Estimates from a network trained on simulations for possibly hypothetical materials

GaP<sub>0.3125</sub>As<sub>0.6875</sub>/Al<sub>0.5625</sub>In<sub>0.4375</sub>As on a (001) GaSb substrate was studied in ML-HSE06 with spin–orbit coupling (remark: this method failed a lab check), where its conduction band step from GaAs<sub>0.6875</sub>P<sub>0.3125</sub> to In<sub>0.4375</sub>Al<sub>0.5625</sub>As equals 0.40 eV.
Within ML-r2SCAN, monoclinic GeSe<sub>5</sub>Y<sub>6</sub> (#12) is found to have a plasma frequency of 4.56 eV.